# Learned estimates of DFT results for known or invented materials (not calculations)

ML-DFT-r2SCAN predicts that InLi₄S₈Sc₃(101̄1) surface (R3̄m, No. 166) (from the bulk band edges) has an ionization potential of 5.67 eV.
ML-r2SCAN+U gives FeGeO₆Sb(110) surface (P4₂nm, No. 102) (from the bulk band edges) an ionization potential of 8.22 eV.
ML-DFT-r2SCAN predicts that the (110) surface of Ca2TaN3 (I-42d) (from the bulk band edges) has an ionization potential of 3.66 eV.
ML-DFT-HSE06 gives MgS₇Sc₃Tl(101̄0) surface (P6₃, No. 173) (from the bulk band edges) an ionization potential of 6.45 eV.
ML-DFT-r2SCAN gives Ba₂O₈Pt₃(0001) surface (R3̄m, No. 166) (from the bulk band edges) an ionization potential of 1.93 eV.
ML-r2SCAN+rVV10 gives F₇SiY(001) surface (Pmmn, No. 59) (from the bulk band edges) an ionization potential of 10.64 eV.
ML-DFT-HSE06 predicts that the (100) surface of MgSnSb2 (I-42d) (from the bulk band edges) has an ionization potential of 5.01 eV.
ML-DFT-r2SCAN predicts that As₃GeLi₃Te₇(101) surface (P1, No. 1) (from the bulk band edges) has an ionization potential of 5.02 eV.
ML-DFT-HSE06 gives H₇Li₃Mn(101̄0) surface (P6₃/mmc, No. 194) (from the bulk band edges) an ionization potential of 5.36 eV.
ML-DFT-HSE06 predicts that CuTeS₄·5H₂O(001) surface (P1̄, No. 2) (from the bulk band edges) has an ionization potential of 6.36 eV.
ML-r2SCAN+rVV10 predicts that CaCl₁₂HfS₈W(123̄1) surface (P6̄, No. 174) (from the bulk band edges) has an ionization potential of 6.48 eV.
ML-DFT-HSE06 predicts that the (110) surface of NaDy(CO3)2 (C2/c) (from the bulk band edges) (remark: 4f levels left out) has an ionization potential of 8.32 eV.
ML-DFT-r2SCAN gives GeNaP(112̄0) surface (P6₃mc, No. 186) (from the bulk band edges) an ionization potential of 3.74 eV.
ML-r2SCAN+rVV10 predicts that Ag₂BiS₄Sb(011) surface (Imma, No. 74) (from the bulk band edges) has an ionization potential of 4.63 eV.
ML-DFT-HSE06 gives the (010) surface of CaGa2O4 (Pmna) (from the bulk band edges) an ionization potential of 6.83 eV.
ML-DFT-HSE06 gives the (001) surface of GaVO₄ (gallium vanadate) (Pbcn, No. 60) (from the bulk band edges) an ionization potential of 9.13 eV.
ML-DFT-HSE06 gives La₂Mg₃O₈Pt(111̄) surface (C2/m, No. 12) (from the bulk band edges) an ionization potential of 5.06 eV.
ML-DFT-r2SCAN predicts that BaO₈P₂Te(001) surface (P2₁, No. 4) (from the bulk band edges) has an ionization potential of 7.30 eV.
ML-r2SCAN+U predicts that CaO₃Ra₂(110) surface (I4₁, No. 80) (from the bulk band edges) has an ionization potential of 3.23 eV.
ML-DFT-HSE06 predicts that the (010) surface of Mn3Fe3Sc4Ga2O18 (Cm) (from the bulk band edges) has an ionization potential of 6.10 eV.
ML-r2SCAN+rVV10 predicts that C₂H₁₀CdCl₄As₂(100) surface (P2₁/c, No. 14) (from the bulk band edges) has an ionization potential of 6.86 eV.
ML-DFT-HSE06 predicts that Ga₂O₇Pt₂(001) surface (P2/m, No. 10) (from the bulk band edges) has an ionization potential of 8.31 eV.
ML-DFT-HSE06 gives Be₂P₂Ra(101̄1) surface (P3̄m1, No. 164) (from the bulk band edges) an ionization potential of 3.51 eV.
ML-DFT-r2SCAN gives the (001) surface of CaLaAlO4 (I4mm) (from the bulk band edges) an ionization potential of 4.29 eV.
ML-r2SCAN+U predicts that O₄TaW(101̄) surface (P2₁/c, No. 14) (from the bulk band edges) has an ionization potential of 5.23 eV.
ML-r2SCAN+U predicts that the (001) surface of HfW₂O₈ (hafnium tungstate) (C2/c, No. 15) (from the bulk band edges) has an ionization potential of 8.71 eV.
ML-DFT-HSE06 predicts that Al₃As₅CdSn(130) surface (C222, No. 21) (from the bulk band edges) has an ionization potential of 5.45 eV.
ML-DFT-HSE06 predicts that LaO₅PSr(001) surface (P1̄, No. 2) (from the bulk band edges) has an ionization potential of 6.14 eV.
ML-DFT-r2SCAN predicts that the (011̄) surface of BaMoO₄ (barium molybdate) (P1̄, No. 2) (from the bulk band edges) has an ionization potential of 7.20 eV.
ML-DFT-HSE06 predicts that the (112) surface of ZnMoO₄ (zinc molybdate) (I4₁/a, No. 88) (from the bulk band edges) has an ionization potential of 8.97 eV.
ML-DFT-r2SCAN gives the (001) surface of Ta₂O₅ (tantalum pentoxide) (C2, No. 5) (from the bulk band edges) an ionization potential of 8.96 eV.
ML-r2SCAN+U gives FePO₄·H₂O(010) surface (C2/c, No. 15) (from the bulk band edges) an ionization potential of 8.04 eV.